| Compound | Space group | Functional | Plasma energy [eV] |
|---|---|---|---|
| Au₂NiAl | I4̄m2 | ML-DFT-r2SCAN | 6.36 |